compound, symmetry, system, theory, result
InGaO3, "Pcca, no. 54", T = 300 K, ML-DFT-r2SCAN, lattice thermal conductivity without isotope scattering 10.8 W/(m·K)
La(TeO3)(OH), "P2_12_12_1, no. 19", -, ML-DFT-r2SCAN, hole effective mass 3.6 mₑ
Co2Ta9O6, P-62m, "neutral Co vacancy, Co-rich", ML-DFT-r2SCAN, defect formation energy 1.87 eV
silicon magnesium oxide glass (Si0.74Mg0.26O1.74), -, -, an ML model of a learned potential, density ρ 2.35 g cm⁻³